# A fitted model's guesses for real and hypothetical materials

- La2ScTe2S2 (space group I4/mmm): ML-r2SCAN+rVV10 speed of sound (transverse waves) 2.46 km s⁻¹
- BaCdGeSe4 (space group Ama2): ML-r2SCAN+rVV10 and r2SCAN largest effective e31 of a substrate-clamped film 0.187 C/m2
- Ba2LaNSn (space group P4/mmm): ML-r²SCAN imaginary part of the dielectric constant due to interband transitions at 5 eV 5.69
- AsGeInSi (space group I212121): ML-DD-r2SCANH with spin-orbit coupling DD-r2SCANH minimum direct gap minus fundamental gap 0.004 eV
- Pt2Sn (space group P4/nmm): ML-r2SCAN+rVV10 D_calc 15.8 g/cc
- Ag2Ba10H5N3O4 (space group Cc): ML-r2SCAN+rVV10 inverse volume compressibility 44 GPa
- Cs2S2SeSi (space group C2/m): ML-r2SCAN+rVV10 shifted to the HSE06 gap direct-transition absorption onset at α = 1 × 10⁴ cm⁻¹ 4.08 eV
- AlCu2FeO4 (space group P-3m1), temperature: 300 K: ML-r2SCAN+U volumetric heat capacity at constant volume 2.93 MJ/(m³ K)
- RhTiZr (space group Imma): ML-r²SCAN imaginary part of the dielectric constant due to interband transitions at 1.25 eV 38.2
- Cr6Mo6N19Sn (space group Pm): ML-r²SCAN D_calc 6.71 g/cc
- Cu2La2O7Sr (space group I4/mmm): ML-r²SCAN ΔE to next CB (same spin) 0.01 eV
- Ga6InTa (space group R-3): ML-r²SCAN σ_abs/V for a small spherical nanoparticle in water at λ = 400–700 nm 8.48 μm²/μm³
- TbRu2Zn2 (space group I4/mmm): ML-r²SCAN 650 nm reflectance 59.7 %
- CdClK4O15V5 (space group P4): ML-r²SCAN maximum d33 over all directions 26.6 pC/N
- Cs2IO6Tb (space group Fm-3m): ML-r²SCAN D_calc 6.97 g/cc
- Ca2SiSe4 (space group P21/m): ML-r2SCAN+rVV10 and r2SCAN average LO phonon energy 22.1 meV
- CdGa4As4Se (space group R3m), at 300 K: ML-r2SCAN+rVV10 lattice thermal conductivity κL for 100 nm grains 6.3 W/m·K
- Cu3Eu3Hf2In2Zr14 (space group Amm2): ML-r²SCAN imaginary part of the dielectric constant due to interband transitions at 0.5 eV 85
- C5MoSc3Th (space group P4mm): ML-r²SCAN smallest eigenvalue of the unscreened plasma frequency tensor 1.58 eV
- AgGaMg (space group P4/nmm): ML-r²SCAN D_calc 6.06 g/cc
- I3LuO9 (space group P21/c): ML-r²SCAN electron effective mass mn* (density of states) 3.4 mₑ
- Ba4O10Tc3 (space group I4/mmm): ML-r²SCAN r2SCAN band gap without spin-orbit coupling 1.28 eV
- MgLa2O4 (space group Fd-3m): ML-r2SCANh predicted minimum vertical gap between the valence and conduction bands 4.52 eV
- Mo3RbS3 (space group P63/m): ML-r²SCAN (remark: probably metallic, and in good metals electrons carry most of the heat) minimum lattice contribution to the thermal conductivity 0.551 W/m·K